Estimated by a model fitted to DFT

- hexagonal La2O3, Fe_La-Sc_La complex: ML-predicted HSE06 binding energy (positive if they attract) (Fermi level at the conduction band's bottom) -0.07 eV
- SiGe, mobile interstitial S in the -2 charge state, ordered zinc-blende: surrogate r2SCAN energy barrier for diffusion (excluding formation) 1.24 eV
- bixbyite In2O3, one C atom in place of a host O atom paired with interstitial N at nearest-neighbour distance: surrogate HSE06 complex binding energy, C_O(+2) + N_i(-1) → C_O–N_i(+1) 2.83 eV
- wurtzite ZnO, Fe_Zn substitutional defect as a nearest neighbour of Ag substituting for Zn: ML-predicted HSE06 neutral binding energy 1.31 eV
- rutile GeO2 (P42/mnm), O interstitial directly beside the Ge vacancy: surrogate HSE06 (remark: shallow levels aren't counted) position of the -2/-3 level above the VBM 2.18 eV
- diamond-cubic Ge (Fd-3m), gold at a germanium site next to silicon replacing a germanium atom: estimated HSE06 binding energy (positive if they attract) (Au_Ge(-1) + Si_Ge(0) → Au_Ge–Si_Ge(-1)) -0.02 eV
- α-Al2O3 (R-3c), nearest-neighbor pair of Ta substituting for Al and Ga replacing an Al atom: ML-estimated HSE06 pair binding energy (Ga_Al(0) + Ta_Al(-2) → Ga_Al–Ta_Al(-2)) 0.97 eV
- bixbyite Sc2O3, interstitial Bi, q = +3: surrogate r2SCAN activation energy for migration 1.9 eV